Estimates, from a fitted model

Columns: ML-estimated nanoindentation hardness [GPa]; ML-estimated Debye temperature [K]; ML-estimated total thermal conductivity [W/(m K)]
CrGa₁₂ intermetallic | 2.5 260 19.5
Ba₂MgCd₂Te₅ (barium magnesium cadmium telluride) | 1.5 170 0.55
SrSmAgS₃ (strontium samarium silver sulfide) | 2.2 260 1.13
Sb₂Te₂Pb₂S₃ [P3̄m1] | 0.43 170 0.63
B12S0.3Se0.7 | 30 1100 32.5
RuO₃ (ruthenium oxide) | 7.7 440 10.4
Cu₃S₂Br₂ [I2₁3] | 1.2 200 1.03
LaSi₃ (lanthanum silicide) | 5.1 410 18.6
Li₀.₁₈Al₂.₈₂ intermetallic | 1.8 460 121
MgAl₃ intermetallic | 1.0 440 148
NdPAu | 4.0 260 2.52
Co₂GaB₂ (cobalt gallium boride) | 9 570 20.0
Cs₄Tl₉Ag₃O₁₇ (cesium thallium silver oxide) | 2.7 180 1.16
FePtCuPd intermetallic | 3.2 290 45.4
GePd₅ | 3.8 270 24.6
GaHo₂Ni₂ intermetallic | 5.2 270 18.8